Learned estimates of DFT results for known or invented materials (not simulated directly):

Sc3Co2Si4 in C2/c / ML-r2SCAN / Drude plasma frequency 2.10 eV
Ag2CdSnTe4 in I-4 / an ML model of an optimally tuned hybrid with spin-orbit coupling / predicted band gap 0.79 eV
melt-quenched amorphous As–Se–S (35 at.% As, 49 at.% Se and 16 at.% S) / ML-r2SCAN (remark: a learned potential made the glass) / ε(0) 10.3
amorphous Zr39C29N25H7 at 3.148 g/cm³ / ML-r2SCAN+rVV10 (remark: a learned potential made the glass) / modulus of elasticity in tension 318 GPa
CaAs2P2 in I4/mmm / ML-r2SCAN / ρ(300 K) 37.5 μΩ·cm
Mn6Ge5Pb6O24 in Pm / ML-r2SCAN / total (electronic + ionic) dielectric constant 25.4
Y3Al–a-Al2O3 interface / ML-r2SCAN (remark: a learned potential made the glass; this method failed a lab check) / EWF 3.40 eV
interface between Au(111) and fluorite-structured ThO2(111) / ML-r2SCAN+rVV10 with HSE06 band edges / electron injection barrier 3.35 eV
BaZnSe2 in P-4m2, Te substituting for Se / ML-HSE06 (remark: further charges may be stable) / (1-/0) thermodynamic transition level above the valence band edge 2.25 eV
FeVO3 (30-1) surface in P-1 / ML-r2SCAN+U+rVV10 / ionization potential 5.09 eV
LaZnSnH in P4/nmm / ML-HSE06 / predicted band gap 0.00 eV
Ca3Ti2O7 in Cmc21 / ML-HSE06 / predicted band gap 4.10 eV